These calculated values have been blurred a little, so none is exact.

Question: For scandium incorporated on aluminum, gallium or indium sites at the interface between In0.5Al0.5As and the In0.5Ga0.5As(001) substrate (1.44×10¹⁴ per cm²), what is the energy relative to the main interface site (in place of Ga, in the fourth atomic layer of In0.5Ga0.5As) in approximate r2SCAN? Answer: 0.07 eV.
If approximate HSE06 is used for Cd on Ga's site next to Si on Ga's site in wurtzite GaN (P63mc), the resulting transition level above valence band (+1/0) is 0.3 eV.
Result for an interstitial F atom neighboring substitutional P on the Ge site (F_i–P_Ge) in zinc-blende SiGe (an ordered alloy) (remark: P_Ge–F_i(+2) can rearrange into a lower defect; at or just beyond a band edge in HSE06), approximate HSE06 level, transition level above valence band (+2/0): about 0.21 eV.
In approximate r2SCAN, the upper bound on the migration barrier (in all three dimensions) associated with Mg migration by the interstitial mechanism in GeO2 (P42/mnm, rutile, charge +2) is about 2.60 eV.
The approximate r2SCAN number for the migration barrier (in all three dimensions) of diffusion of O-site F via O vacancies in anatase titanium dioxide (No. 141, charge state +3) (remark: The guest and the vacancy have formal charges of one sign, so they may repel, and be kept together only by the definition; The lowest form's or the saddle's largest moves, in the smaller cell and then in HSE06, add up to over 0.8 Å, so HSE06's value is less sure) is about 1.49 eV.
Going by approximate r2SCAN, the migration barrier (along [1 0 1]) for diffusion of Ti-site In via Ti vacancies in C54 titanium disilicide (No. 70) should be 4.4 eV.
Question: For diffusion of Au-site Nb via Au vacancies in fcc gold (No. 225), what is the solute-vacancy binding energy (positive if they attract) in approximate r2SCAN? Answer: 0.1 eV.
